# Neural-network predictions for real and hypothetical materials (not calculations)

Q: What does ML-r²SCAN give for the (010) surface of BaScHfN3 (space group Imm2)?
A: The ionization potential is 3.04 eV.

Task: estimate the ML-r²SCAN result for Sr4Lu2O7 (space group Cc).
Answer: estimated band gap 3.74 eV

Q: What does ML-r2SCAN+rVV10 give for amorphous Te70Ta26Nb4 oxide (remark: a learned potential made the glass)?
A: The formation energy relative to the pure elements is -1.72 eV per atom.

Q: What does ML-r2SCAN+U give for the (001) surface of Cs2FeAlSi4O12 (space group P4mm)?
A: The E$_{surf}$ is 0.49 J/m^2.